These calculated values have been blurred a little, so none is exact.

Evaluating the n-type barrier height for AlB2 (10-11) deposited on orthorhombic BaTiO3 (100) (remark: this method failed a lab check: a barrier's change between two metals on one substrate) with approximate r2SCAN+rVV10 with HSE06 band edges gives about 0.34 eV.
Density functional theory with approximate r2SCAN (VASP, unrelaxed, k points: 2) puts the segregation energy relative to the bulk for a-Ti0.62(Si,Ge)0.38/Si0.5Ge0.5 contact sample #2 with Si-site P (plane 2, site #3, neighbors 1 × Ti, 2 × Ge, 2 × Si) at -0.53 eV.
The approximate HSE number for the binding energy (neutral pair from neutral constituents, energy released on pairing) of a pair made of F replacing O and the O vacancy in wurtzite beryllium oxide is about 1.6 eV.
The segregation energy E_seg from the Si0.75Ge0.25 interior for an interstitial chlorine impurity at the film-substrate interface of Si0.75Ge0.25 on Si(110) (0.6×10¹⁴/cm²) (remark: the alloy is an ordered stand-in), according to approximate r²SCAN, is -0.07 eV.
If approximate HSE is used for a pair made of Ge replacing Si and P replacing Si in beta-silicon nitride (P63/m, #176) (remark: Ge_Si–P_Si(-3) has rearranged away from the named sites; some electrons of Ge_Si–P_Si(-3) may be the host's own), the resulting metastable ε(2-/3-) − E_v is 4.8 eV.
With approximate HSE, the binding energy (C_{Si}^{×} + Ga_{Si}′ → (C_{Si}–Ga_{Si})′, energy released on pairing) for C on Si's site next to Ga on Si's site in 4H-SiC (P63mc) is about 0.4 eV.
Approximate HSE | a pair made of Ca replacing Y and Ca replacing Y in C-type yttria | binding energy (neutral pair from neutral constituents, energy released on pairing) | about 0.7 eV
The approximate HSE functional places the ε(+/0) − E_v for a pair made of F replacing O and the Be vacancy in bromellite (beryllium oxide) at 1.4 eV.
For In on Zn's site next to a vacancy of Se in zinc-blende ZnSe (F-43m), the metastable ε(+/0) − E_v at the approximate HSE level of theory is 1.9 eV.
For a pair made of F replacing O and F replacing O in quartz (silica) (P3221, #154), the metastable ε(-/2-) − E_v at the approximate r²SCAN level of theory is about 5.49 eV.
The table lists the approximate r²SCAN upper limit on E_mig for 3D diffusion for vacancy-assisted diffusion of substitutional Ge on Ga sites in wurtzite gallium nitride (doubly negative) as 3.06 eV.
